Estimated by a model fitted to DFT

Compound, Space group, Case, Functional, Remark, (+1/0) defect level above the top of the valence band [eV]
HfZrO4, Pc, "Al on Zr's site next to Zn on Hf's site, an ordered alloy", surrogate HSE06, shallow levels aren't counted, 0.61